formula	theory	Ec − EF at the interface [eV]
NiAl(110) on NaCl(110) (rock salt structure)	ML-r2SCAN+rVV10 with HSE06 band edges	3.0
Pb(001) on Al2SiO5(101) (andalusite structure)	ML-r2SCAN+rVV10 with HSE06 band edges	2.5
Zn (0001) bonded to B2O3 (01−11) (trigonal boria structure)	ML-r2SCAN+rVV10 with HSE06 band edges	2.9
Bi (0001) bonded to BaO-terminated BaSnO3 (001) (cubic perovskite structure)	ML-r2SCAN+rVV10 with HSE06 band edges	0.4